To the reader: each result here is what a machine-learned model estimates the named functional would give, not a calculation or measurement. Some random noise has been added.

If ML-r2SCAN is used for a single Pd interstitial where Cu meets SiGe(110) (remark: an idealized interface), the resulting interface segregation energy (referenced to the dopant inside the semiconductor, negative if the best interface site attracts it) is -1.5 eV.
The short answer is that the ML-r2SCAN dopant segregation energy for an interstitial Cr atom at the plane of contact between K and Si(111) (remark: an idealized interface) is -1.03 eV.
The ML-r2SCAN value of the minimum segregation energy (interface minus semiconductor interior, at the most favourable site) for interstitial Ag at the Pt3Si (cementite type)/SiGe(110) interface (remark: an idealized interface) is -3.20 eV.
Estimated interface segregation energy (lowest-energy interface site minus semiconductor bulk site) for an extra Zn atom between lattice sites at the Si(001) face beneath a layer of Ti5Sn3 (remark: an idealized interface) (ML-r2SCAN): -2.7 eV.
We consider Sb on the Si sublattice in the interfacial region of ZrSi2/SiGe(110) (remark: an idealized interface), for which the ML-r2SCAN interface segregation energy is -1.3 eV.
In this work, the dopant segregation energy (best interface site relative to the semiconductor interior, negative if the interface is preferred) for In at a site normally held by Si at the Si(111) face beneath a layer of HfGe (remark: an idealized interface) at the ML-r2SCAN level is -1.3 eV.
The ML-r2SCAN number for the interface segregation energy (referenced to the dopant inside the semiconductor, negative if the best interface site attracts it) of the Te_Ge substitutional defect at the HfGe (FeB type)/Ge(110) interface (remark: an idealized interface) is -1.9 eV.
The ML-r2SCAN result for the dopant segregation energy (best interface site relative to the semiconductor interior, negative if the interface is preferred) of the TiNi3 (relaxed from COD 1010452)/Si(111) interface with Ti at an interstitial site (remark: an idealized interface) is about -2.58 eV.
Going by ML-r2SCAN, the interfacial segregation energy for MoAl5 (relaxed from COD 1522874) on Si(111) with an extra O atom between lattice sites at the interface (remark: an idealized interface) should be -1.9 eV.
If you need the dopant segregation energy for one vanadium atom in an interstitial position at the plane of contact between amorphous ScTaO4 and SiGe(001) (remark: an idealized interface; a learned potential made the glass), ML-r2SCAN gives -2.33 eV.
Q: What is the ML-r2SCAN best-site segregation energy (interface minus semiconductor interior) for the Au interstitial placed at the Mo-on-SiGe(001) interface (remark: an idealized interface)? A: -3.07 eV.
Within ML-r2SCAN, the bulk-to-interface transfer energy (dopant energy at the best interface site minus that in the semiconductor) for P at a site normally held by Si at the interface of amorphous Sc0.9Al0.1O1.5 on Si(001) (remark: an idealized interface; a learned potential made the glass) comes to -0.7 eV.
The ML-r2SCAN segregation energy per dopant atom for a substitutional Ga atom at the ScAl3 (Cu3Au type)/SiGe(001) interface (remark: an idealized interface) is about -0.13 eV.
We consider interstitial vanadium sitting between the Gd film and the Si(001) surface (remark: an idealized interface), for which the ML-r2SCAN dopant segregation energy is about -1.9 eV.
